Ag2Ga2S3Se (space group C2, no. 5) by ML-r2SCAN => electron band mass 0.17 m_e